Neural-network predictions for real and hypothetical materials.

| Formula | Space group | System | Method | Result |
|---|---|---|---|---|
| Sr4GeP4 | P-43n | - | ML-r2SCAN+rVV10 | hole mass 1.3 m_e |
| LiLuTeS | Cc, #9 | carriers: holes | ML-HSE06 with spin-orbit coupling where it matters, averaged at 300 K, over all directions | mean hole mass in HSE06 0.5 mₑ |
| Mn2Cr5SbO12 | P-3m1 | - | ML-r2SCAN | hole mass 9 m_e |
| TlAcTe₂ | Pmmn, #59 | - | ML-r2SCAN+rVV10 | hole mass 0.4 m_e |
| MgInCl₃ | Pm3̄m, #221 | - | ML-HSE06 with spin-orbit coupling where it matters, averaged at 300 K | mean hole mass in HSE06 1.1 mₑ |
| ScP₅O₁₄ | Pnma, #62 | - | ML-r2SCAN+rVV10, averaged at 300 K | mean hole mass 10 mₑ |
| Zn3B4O9 | Cmm2 | - | an ML model of a calculation of effective masses (r2SCAN on HSE06's structure, without spin-orbit coupling) | mean hole mass 4 mₑ |
| TlAgTcBr₆ | Pm3̄m, #221 | - | ML-r2SCAN+rVV10 | hole mass 1.1 m_e |
| CaWNbO₆ | C2/c, #15 | - | ML-r2SCAN+U | hole mass 9 m_e |
| GeSe | P4/nmm, #129 | - | ML-r2SCAN+rVV10 | hole mass 0.18 m_e |
| CaMgNb2V2O12 | P2/c | - | ML-r2SCAN | hole mass 5 m_e |
| RbLiCrO₄ | P2₁/c, #14 | - | ML-r2SCAN | hole mass 10 m_e |
| Tl₂MnGe₃O₉ | P6₃/m, #176 | - | ML-r2SCAN | hole mass 9 m_e |
| LaI₂Cl | Cmcm, #63 | - | ML-r2SCAN+rVV10 | hole mass 1.1 m_e |
| MnCoSi₃ | Pbcn, #60 | - | ML-r2SCAN | hole mass 1.0 m_e |
| B₆H₁₅FO₄ | P3̄, #147 | - | ML-r2SCAN+rVV10 | hole mass 11 m_e |